Machine-learning estimates, not calculations

crystal & method & remark & work of separation W_sep [J/m^2] \\
\hline
P21/m TaS3(10-2) on P63mc ZnO(10-10) & ML-estimated r2SCAN+rVV10 & this method failed a lab check: work of separation & 0.57 \\
monoclinic BiVO4(010) grown on SiO2(001) [P41212] & ML-estimated r2SCAN+rVV10 & - & 2.36 \\
TiN(001) on Ti5Si3(10−10) (Mn5Si3 structure) & ML-estimated r2SCAN+rVV10 & this method has passed no lab check, and failed one on pairs that react & 1.9 \\
orthorhombic LaRh(010) grown on orthorhombic Sr3As4(110) & ML-estimated r2SCAN+rVV10 & this method failed a lab check: work of separation & 1.23 \\
P213 PdGa(110) on P3221 SiO2(01-11) & ML-estimated r2SCAN+rVV10 & this method failed a lab check: work of separation & 1.35 \\
hexagonal WN(10-12) grown on half-Heusler TmNiSb(100) & ML-estimated r2SCAN+rVV10 & this method failed a lab check: work of separation & 3.25 \\
hexagonal CrSb(0001) grown on hexagonal YCu5(10-10) & ML-estimated r2SCAN+rVV10 & - & 2.32 \\
cubic YPt3(110) grown on orthorhombic SrZnO2(001) & ML-estimated r2SCAN+rVV10 & this method failed a lab check: work of separation & 2.19 \\